According to ML-r2SCAN+rVV10 with HSE06 band edges, rhombohedral RbLuO₂ (101̄4) with an orthorhombic ZnSb (100) overlayer has a valence band offset (film relative to the substrate) of 1.68 eV.
At the ML-r2SCAN level, Ca₂Pt₇GaAs₃ (space group I4̄m2) shows a predicted band gap of 0.00 eV.
At the ML-r2SCAN+U level, In2MoO3 (space group Cmc21) shows a modulus of elasticity in shear of 18.9 GPa.
According to ML-r2SCAN, the (100) face of MgPt(CN)₄ (space group P4₂/mcm) (from the bulk band edges) has an ionization potential of 7.85 eV.